an ML model of a dielectric-dependent hybrid + spin-orbit coupling gives BaHf0.75Ti0.25O3/BaSnO3 on Ba0.5Pb0.5Hf0.25Sn0.75O3(001) (remark: this method failed a lab check) a hole barrier from the first layer into the second of 0.3 eV. an ML model of a dielectric-dependent hybrid + spin-orbit coupling gives the interface of KNbO3 with La0.5Y0.5Sc0.75In0.25O3 (substrate: SrTiO3(001)) (remark: this method failed a lab check) a hole barrier from the first layer into the second of 0.0 eV. an ML model of a dielectric-dependent hybrid + spin-orbit coupling gives LaSc0.75Lu0.25O3/La0.5Y0.5Sc0.75In0.25O3 on KTaO3(001) (remark: this method failed a lab check) a hole barrier from the first layer into the second of 0.2 eV. an ML model of a dielectric-dependent hybrid + spin-orbit coupling gives the interface of SrSnO3 with YScO3 (substrate: Ba0.5Pb0.5Hf0.25Sn0.75O3(001)) (remark: this method failed a lab check) a hole barrier from the first layer into the second of -0.7 eV. an ML model of a dielectric-dependent hybrid + spin-orbit coupling predicts that the interface of β-AlGaO3 with β-AlInxGa1−xO3 (x = 0.5) (substrate: β-Al0.75Ga1.25O3(010)) (remark: this method failed a lab check) has a hole barrier from the first layer into the second of 0.0 eV. an ML model of a dielectric-dependent hybrid + spin-orbit coupling gives the interface of β-AlxIn1−xGaO3 (x = 0.75) with β-Al1.25In0.25Ga0.5O3 (substrate: β-AlIn0.25Ga0.75O3(−201)) (remark: this method failed a lab check) a hole barrier from the first layer into the second of 0.2 eV. an ML model of a dielectric-dependent hybrid + spin-orbit coupling predicts that Ba0.5Ca0.5TiO3/KNbO3 on LaInO3(001) (remark: this method failed a lab check) has a hole barrier from the first layer into the second of 0.0 eV. an ML model of a dielectric-dependent hybrid + spin-orbit coupling gives the interface of β-(AlxIn1−x)2O3 (x = 0.75) with β-AlInxGa1−xO3 (x = 0.5) (substrate: β-In0.25Ga1.75O3(010)) (remark: this method failed a lab check) a hole barrier from the first layer into the second of -0.2 eV. an ML model of a dielectric-dependent hybrid + spin-orbit coupling predicts that the interface of β-Al1.5In0.25Ga0.25O3 with β-AlGaO3 (substrate: β-Al0.25In0.25Ga1.5O3(−201)) (remark: this method failed a lab check) has a hole barrier from the first layer into the second of 0.0 eV. an ML model of a dielectric-dependent hybrid + spin-orbit coupling gives the interface of BaZrxSn1−xO3 (x = 0.5) with LaxBi1−xScO3 (x = 0.5) (substrate: PrScO3(001)) (remark: this method failed a lab check) a hole barrier from the first layer into the second of -1.3 eV. an ML model of a dielectric-dependent hybrid + spin-orbit coupling predicts that KNbO3/BiScO3 on SrSnO3(001) (remark: this method failed a lab check) has a hole barrier from the first layer into the second of -0.5 eV. an ML model of a dielectric-dependent hybrid + spin-orbit coupling predicts that the interface of LaScO3 with LaAlxY1−xO3 (x = 0.75) (substrate: PrScO3(001)) (remark: this method failed a lab check) has a hole barrier from the first layer into the second of -0.1 eV. an ML model of a dielectric-dependent hybrid + spin-orbit coupling predicts that the interface of β-Al1.25In0.25Ga0.5O3 with β-(InxGa1−x)2O3 (x = 0.125) (substrate: β-Al0.5In0.5GaO3(001)) (remark: this method failed a lab check) has a hole barrier from the first layer into the second of -0.2 eV. an ML model of a dielectric-dependent hybrid + spin-orbit coupling predicts that KTa0.5Nb0.5O3/BaZrO3 on LaScO3(001) (remark: this method failed a lab check) has a hole barrier from the first layer into the second of 0.4 eV. an ML model of a dielectric-dependent hybrid + spin-orbit coupling predicts that the interface of CaZrO3 with NaNbxSb1−xO3 (x = 0.75) (substrate: PrScO3(001)) (remark: this method failed a lab check) has a hole barrier from the first layer into the second of -0.4 eV. an ML model of a dielectric-dependent hybrid + spin-orbit coupling predicts that the interface of LaGaO3 with BaxSr1−xTiO3 (x = 0.5) (substrate: BaTi0.5Ge0.5O3(001)) (remark: this method failed a lab check) has a hole barrier from the first layer into the second of -0.3 eV. an ML model of a dielectric-dependent hybrid + spin-orbit coupling gives the interface of BaTiO3 with PbHfO3 (substrate: Ca0.5Pb0.5SnO3(001)) (remark: this method failed a lab check) a hole barrier from the first layer into the second of -0.5 eV. an ML model of a dielectric-dependent hybrid + spin-orbit coupling gives the interface of PbTiO3 with LaGaxSc1−xO3 (x = 0.5) (substrate: CaHfO3(001)) (remark: this method failed a lab check) a hole barrier from the first layer into the second of 1.2 eV. an ML model of a dielectric-dependent hybrid + spin-orbit coupling gives Ba0.5Pb0.5Hf0.5Ti0.5O3/Ba0.5Pb0.5SnO3 on YLuO3(001) (remark: this method failed a lab check) a hole barrier from the first layer into the second of 0.6 eV. an ML model of a dielectric-dependent hybrid + spin-orbit coupling predicts that the interface of LaxBi1−xScO3 (x = 0.5) with PbSnO3 (substrate: LaYO3(001)) (remark: this method failed a lab check) has a hole barrier from the first layer into the second of 0.1 eV. an ML model of a dielectric-dependent hybrid + spin-orbit coupling predicts that the interface of CaSnO3 with LaAlxY1−xO3 (x = 0.25) (substrate: YInO3(001)) (remark: this method failed a lab check) has a hole barrier from the first layer into the second of -0.8 eV. an ML model of a dielectric-dependent hybrid + spin-orbit coupling gives LaInO3/BaSnO3 on BiScO3(001) (remark: this method failed a lab check) a hole barrier from the first layer into the second of 0.8 eV. an ML model of a dielectric-dependent hybrid + spin-orbit coupling gives the interface of β-(InxGa1−x)2O3 (x = 0.125) with β-AlxIn1−xGaO3 (x = 0.5) (substrate: β-Al0.75Ga1.25O3(010)) (remark: this method failed a lab check) a hole barrier from the first layer into the second of -0.3 eV. an ML model of a dielectric-dependent hybrid + spin-orbit coupling gives the interface of β-Al1.25In0.5Ga0.25O3 with β-(AlxGa1−x)2O3 (x = 0.25) (substrate: β-Al0.75Ga1.25O3(010)) (remark: this method failed a lab check) a hole barrier from the first layer into the second of -0.2 eV. an ML model of a dielectric-dependent hybrid + spin-orbit coupling predicts that the interface of β-Al1.5In0.25Ga0.25O3 with β-Al0.25In0.25Ga1.5O3 (substrate: β-Al0.5Ga1.5O3(010)) (remark: this method failed a lab check) has a hole barrier from the first layer into the second of -0.2 eV. an ML model of a dielectric-dependent hybrid + spin-orbit coupling predicts that NaTaO3/SrHfO3 on AgNbO3(001) (remark: this method failed a lab check) has a hole barrier from the first layer into the second of 0.1 eV. an ML model of a dielectric-dependent hybrid + spin-orbit coupling gives the interface of β-(AlxIn1−x)2O3 (x = 0.75) with β-(AlxGa1−x)2O3 (x = 0.375) (substrate: β-Al0.25Ga1.75O3(001)) (remark: this method failed a lab check) a hole barrier from the first layer into the second of -0.2 eV. an ML model of a dielectric-dependent hybrid + spin-orbit coupling gives the interface of β-(AlxIn1−x)2O3 (x = 0.75) with β-(AlxGa1−x)2O3 (x = 0.625) (substrate: β-Al1.25Ga0.75O3(001)) (remark: this method failed a lab check) a hole barrier from the first layer into the second of 0.1 eV. an ML model of a dielectric-dependent hybrid + spin-orbit coupling predicts that the interface of BiAlxSc1−xO3 (x = 0.5) with Ba0.5Ca0.5Hf0.25Ti0.75O3 (substrate: LSAT(001)) (remark: this method failed a lab check) has a hole barrier from the first layer into the second of 1.0 eV. an ML model of a dielectric-dependent hybrid + spin-orbit coupling predicts that the interface of BaTiO3 with LaScO3 (substrate: NdGaO3(001)) (remark: this method failed a lab check) has a hole barrier from the first layer into the second of 0.2 eV. an ML model of a dielectric-dependent hybrid + spin-orbit coupling gives the interface of BaHfxTi1−xO3 (x = 0.75) with KxAg1−xNbO3 (x = 0.5) (substrate: SrSnO3(001)) (remark: this method failed a lab check) a hole barrier from the first layer into the second of -0.6 eV. an ML model of a dielectric-dependent hybrid + spin-orbit coupling gives the interface of SrZrxTi1−xO3 (x = 0.5) with CaZrO3 (substrate: GdScO3(001)) (remark: this method failed a lab check) a hole barrier from the first layer into the second of 0.3 eV.